Surrogate-model predictions

P6₃/mmc BaAgP(112̄0) on a Fd3̄m MgAl₂O₄(110) substrate by ML-predicted r2SCAN+rVV10 => work of separation (WoS) 1.2 J/m2
P4̄2₁c Pd₄Se(001) on a Fm3̄m Th(100) substrate by ML-predicted r2SCAN+rVV10 => work of separation (WoS) 4.7 J/m2